1. 1L GeSe contacted by NiSi2(111): ML-r2SCAN+rVV10 with HSE06 band edges (remark: this method failed a lab check) Schottky barrier height for electrons 1.02 eV
2. Al0.6875Ga0.3125P/Al0.125Ga0.875P interface, (001) orientation, at the in-plane lattice constant of AlP0.75Sb0.25: ML-HSE06 + SOC (remark: this method failed a lab check) valence band offset of Al0.6875Ga0.3125P with respect to Al0.125Ga0.875P -0.34 eV
3. S2SeSrZr [Pnma]: ML-r²SCAN high-frequency dielectric constant 8.1
4. ZrGe2 on O-terminated diamond(001): ML-r²SCAN γ_int -4.40 J/m²
5. FrP2Ru2 [P4/nmm], (001) surface: ML-r²SCAN work function φ 1.47 eV
6. Bi2MnO6Sc [P-1], (100) surface, from the bulk band edges: ML-HSE06 ionisation energy 5.71 eV
7. amorphous Si5Ga77Se18: ML-r2SCAN+rVV10 (remark: a learned potential made the glass) volumetric mass density 5.21 g/cm³
8. CaO(001) (rock salt type)–Au(001) interface: ML-r2SCAN+rVV10 with HSE06 band edges Schottky barrier height for electrons 3.43 eV
9. P2S7 [P21/c], F_S center, at the allowed chemical potentials that minimize its formation energy: ML-r2SCAN+rVV10 with HSE06 band edges (remark: further charges may be stable) defect formation energy E^f for a mid-gap Fermi level 1.24 eV
10. Ga4SnS7 [Pc]: ML-r²SCAN modulus of rigidity (G) 19.9 GPa
11. YF3(001) (β-YF3 type)–TiN(001) interface: ML-r2SCAN+rVV10 with HSE06 band edges Schottky barrier height for electrons 2.89 eV
12. Pd8Sn16H [Immm], (105) surface: ML-r²SCAN work function φ 4.38 eV